Estimates for ideal, clean interfaces

Calculations on monoclinic TaSe₃ (001)/cubic HfN (100) with ML-predicted r2SCAN+rVV10 yield a work of separation of 1.92 J/m^2.
With ML-predicted r2SCAN+rVV10, we obtain for R-3 ZnSnF6(01-12) on R-3c Ga2O3(01-12) a work of separation of 1.03 J/m^2.
With ML-predicted r2SCAN+rVV10, we obtain for rhombohedral NiS (11-20)/tetragonal W₂B (211) a work of separation of 3.17 J/m^2.
Calculations on the ZnF₂ (100)–Cu₃Au (111) interface with ML-predicted r2SCAN+rVV10 (remark: this method has passed no lab check, and failed one on pairs that react) yield a work of separation of 0.6 J/m^2.
Calculations on V(110) on Ta-ended Ta2N(0001) (ε-Fe2N structure) with ML-predicted r2SCAN+rVV10 (remark: this method has passed no lab check, and failed one on pairs that react) yield a work of separation of 5.64 J/m^2.
Calculations on the WSi₂ (001)–Cu (001) interface with ML-predicted r2SCAN+rVV10 (remark: this method has passed no lab check, and failed one on pairs that react) yield a work of separation of 3.38 J/m^2.
With ML-predicted r2SCAN+rVV10, we obtain for C49 ZrSi₂ (021)/Heusler Co₂MnSn (111) a work of separation of 4.13 J/m^2.
Calculations on cubic ZrIr₃ (100)/orthorhombic CaTiO₃ (010) with ML-predicted r2SCAN+rVV10 (remark: this method failed a lab check: work of separation) yield a work of separation of 2.93 J/m^2.
Calculations on hexagonal LiPd (10-11)/B2 PrMg (100) with ML-predicted r2SCAN+rVV10 yield a work of separation of 2.03 J/m^2.
Calculations on orthorhombic InS (010)/trigonal ZrSe₂ (0001) with ML-predicted r2SCAN+rVV10 yield a work of separation of 0.22 J/m^2.
With ML-predicted r2SCAN+rVV10, we obtain for cubic SrHg (110)/body-centered tetragonal In (101) a work of separation of 1.32 J/m^2.
With ML-predicted r2SCAN+rVV10, we obtain for the layered boron nitride-type BN (0001)–Ag (111) interface (remark: this method failed its lab check) a work of separation of 0.45 J/m^2.